# Output of a DFT surrogate for real and hypothetical materials (not simulated directly)

ML-r2SCAN with HSE06 band edges gives O on the N site (O_N) in Li8N2Se in I41md, no. 109 (remark: further charges may be stable) a transition level below conduction band (+1/0) of 0.02 eV.

ML-DD-RSH-CAM predicts that Mg on Ca's site in CaMgLa2O5 in P21/c (remark: further charges may be stable) has a transition level below conduction band (+1/0) of 4.87 eV.